| formula | symmetry | system | functional | median MFP of heat-carrying phonons [nm] |
|---|---|---|---|---|
| GdScBr6 | C2 | at 300 K | ML-r2SCAN+rVV10 | 11.3 |
| As2GeO5 | Cmcm, no. 63 | 300 K | ML-r²SCAN | 15.5 |
| SrTiSF4 | Pbcm | at 300 K | ML-r²SCAN | 5.7 |
| NiBiCa2O6 | I4/m, no. 87 | 300 K | ML-r2SCAN+U | 16.9 |
| HfP12 | Fm-3m, no. 225 | 300 K | ML-r²SCAN | 9.2 |
| CuSr2O2F2 | I4/mmm, no. 139 | 300 K | ML-r²SCAN | 15.7 |
| SrCo2P2O8 | R-3, no. 148 | 300 K | ML-r2SCAN+U | 2.93 |
| Ga2ZnAg2S5 | Cmc21, no. 36 | 300 K | ML-r²SCAN | 29.1 |
| MgCaSi2Ge | P213, no. 198 | 300 K | ML-r²SCAN | 19.5 |
| MoSc6O12 | P-4, no. 81 | 300 K | ML-r²SCAN | 18.1 |
| lithium pentafluoroorthotellurate | P1, no. 1 | 300 K | ML-r²SCAN | 10.6 |
| ordered Rb0.5Na0.5MgAs | P4mm, no. 99 | 300 K | ML-r²SCAN | 11.7 |
| Ga2Sr2O5 | Ima2, no. 46 | 300 K | ML-r²SCAN | 25.7 |
| AlSrO3 | P-1, no. 2 | 300 K | ML-r2SCAN+U | 30.2 |
| AlZnPS | R3m, no. 160 | 300 K | ML-r²SCAN | 189 |
| Zn2(SO3)(SO4) | P-1 | at 300 K | ML-r²SCAN | 15.7 |
| Fe3Zn12MnS16 | C2, no. 5 | 300 K | ML-r²SCAN | 277 |
| GaZnAgTe3 | Cm, no. 8 | 300 K | ML-r2SCAN+rVV10 | 68 |
| Ba4Zn3Si6N4O13 | P-62c | at 300 K | ML-r²SCAN | 52 |
| MnCoCu2O4 | P2/m, no. 10 | 300 K | ML-r2SCAN+U | 121 |
| Sr13Si6Sb8P4 | C2/c, no. 15 | 300 K | ML-r2SCAN+rVV10 | 35.2 |
| NbTiFeO6 | P42nm, no. 102 | 300 K | ML-r2SCAN+U+rVV10 | 10.9 |
| Zn3Ga2O6 | Pnnm, no. 58 | 300 K | ML-r²SCAN | 55 |
| BaSeO3 | P21/m | at 300 K | ML-r²SCAN | 12.9 |